Output of a DFT surrogate:

According to ML-r²SCAN+rVV10, Sb2Sc (P1, No. 1) has a formation enthalpy of -0.70 eV atom⁻¹.
According to ML-r²SCAN, MnZn4Ni20Pt14 (P-3, No. 147) has a formation enthalpy of -0.20 eV atom⁻¹.
At the ML-r²SCAN level, Zr3ScTi4Mn6Ag2 (Fm-3m, No. 225) shows a formation enthalpy of -0.05 eV atom⁻¹.
According to ML-r²SCAN, La3Hf4In4Pd12 (Im-3m, No. 229) has a formation enthalpy of -0.75 eV atom⁻¹.
At the ML-r²SCAN level, Cu3IrPt4 (I4/mmm, No. 139) shows a formation enthalpy of -0.10 eV atom⁻¹.
According to ML-HSE, In5Ge (Cmmm, No. 65) has a formation enthalpy of 0.10 eV atom⁻¹.
At the ML-r²SCAN level, YCu4 (I4/mmm) shows a formation enthalpy of -0.13 eV atom⁻¹.
According to ML-r²SCAN, TiOSe (P4/nmm, No. 129) has a formation enthalpy of -2.19 eV atom⁻¹.